Surrogate-model predictions

According to surrogate HSE06, a vacancy of O next to interstitial Mn in Si2N2O in Cmc21 has an E_bind (Fermi energy at the conduction band edge, energy cost of separating the pair) of 1.35 eV. At the ML-estimated HSE06 level, a N vacancy neighboring Mg replacing Ga (V_N–Mg_Ga) in wurtzite GaN in #186 shows an E_bind (Fermi energy at the conduction band edge, energy cost of separating the pair) of 0.83 eV. At the ML-predicted HSE06 level, the Be interstitial neighboring Nb replacing Si (Be_i–Nb_Si) in quartz (SiO2) in #154 shows an E_bind ((Nb_Si–Be_i)⁺¹ from Nb_Si⁺¹ + Be_i⁰, energy cost of separating the pair) of 3.05 eV. At the surrogate HSE06 level, Ni replacing Mg neighboring Ga replacing Mg (Ni_Mg–Ga_Mg) in MgO in #225 shows an E_bind ((Ga_Mg–Ni_Mg)⁺¹ from Ga_Mg⁺¹ + Ni_Mg⁰, energy cost of separating the pair) of 0.05 eV.